Estimated by a model fitted to DFT

4H-SiC [P63mc, no. 186], Ru–C complex (Ru_C–C_Si) / ML-estimated HSE06 / pair binding energy (C_Si⁰ + Ru_C⁻¹ → (C_Si–Ru_C)⁻¹, energy released on pairing): 2.26 eV
hexagonal GaN, Be–Ge complex (Be_i–Ge_Ga) / ML-estimated HSE06 (remark: shallow levels aren't counted) / (+3/+1) CTL above the VBM: 2.68 eV
HfO2 [Pca21], Ta on Hf's site next to interstitial Cu / ML-HSE06 / pair binding energy (Ta_Hf⁻¹ + Cu_i⁻¹ → (Ta_Hf–Cu_i)⁻², energy released on pairing): 0.81 eV
diamond cubic Si [Fd-3m, no. 227], F–Co complex (F_i–Co_i) / surrogate HSE06 / pair binding energy (Co_i⁺¹ + F_i⁺¹ → (Co_i–F_i)⁺², energy released on pairing): -0.14 eV